Machine-learning estimates, not calculations

Calculations on Ba on Hf's site next to interstitial Fe in monoclinic HfO2 with ML-estimated HSE06 (remark: shallow levels aren't counted) yield a +2/+1 level, VBM-referenced of 1.29 eV.

Calculations on substitutional O on the C site as a nearest neighbour of Cl occupying one C site in 4H-SiC with ML-estimated HSE06 yield a binding energy (positive if they attract) (between neutral defects) of 1.25 eV.

Calculations on the first-neighbour pair formed by C at a site normally held by Al and the Cd_Al substitutional defect in α-Al2O3 with ML-HSE06 yield a binding energy in the neutral charge state of 4.69 eV.

Calculations on the Mg_Zr substitutional defect and W on the Zr sublattice side by side in monoclinic ZrO2 in P21/c with ML-HSE06 yield an energy released by the reaction Mg_Zr(-2) + W_Zr(+1) → Mg_Zr–W_Zr(-1) of 0.61 eV.

Calculations on C in place of one O atom paired with Fe in place of one Ga atom in beta-Ga2O3 in C2/m with estimated HSE06 yield a binding energy in the neutral charge state of 0.02 eV.

With ML-predicted HSE06, we obtain for a nearest-neighbor pair of a Cl_i interstitial and substitutional Bi on the Si sublattice in c-Si (remark: shallow levels aren't counted) a E(+2/0) − E_VBM of 0.61 eV.

With surrogate HSE06, we obtain for a vacancy left by a missing La atom as a nearest neighbour of P substituting for O in A-La2O3 a charge-conserving binding energy for P_O(+7) + v_La(-1) → P_O–v_La(+6) of 4.71 eV.

Calculations on a nearest-neighbor pair of Ti on the Hf site and S replacing an O atom in HfZrO4 in Pc (an ordered alloy) with ML-HSE06 (remark: shallow levels aren't counted) yield a transition level for +6/+4 relative to the VBM of 1.05 eV.

With surrogate HSE06, we obtain for Se at a site normally held by O as a nearest neighbour of a single Ga atom replacing Si in α-quartz SiO2 (remark: shallow levels aren't counted) a thermodynamic charge transition level (+3/+1) from the valence band of 0.91 eV.